In place of calculations or measurements, all entries below give a machine-learned model's estimate of what the named method would yield. Some random noise has been added.

At the surrogate HSE06 level, the total binding energy (energy released on assembling the neutral cluster from isolated neutral defects) for a dopant-vacancy complex of composition ZnAs3V in Ge (Fd-3m) is about 5.6 eV.
Question: For the Ru(0001)/MoN(10-10) (δ-MoN structure) stack with Cl at an areal density of 12.4 nm^-2 between the layers (remark: not checked against measurements), what is the separation energy per unit area (after relaxation, impurity kept on the side that minimizes the energy) in surrogate r2SCAN? Answer: about 2.28 J/m².
The work of separation (relaxed, with the impurity staying on whichever surface gives the lower energy) obtained with surrogate r2SCAN for W(110) on Pd2Si(10-11) (Fe2P structure) with an amount of P equivalent to 0.58 ML where the two meet (remark: not checked against measurements) is about 1.7 J/m².
The separation energy per unit area (after relaxation, impurity kept on the side that minimizes the energy) obtained with surrogate r2SCAN for the Rh(111)/LiF(110) (rock salt structure) interface with Mg at a coverage of 0.69 ML (remark: not checked against measurements) is about 0.6 J/m2.
The value we adopt for the surrogate r2SCAN segregation energy per dopant atom of an interstitial O atom at the interface of SiGe(001) with an overlayer of HfGe (remark: an idealized interface) is -1.3 eV.
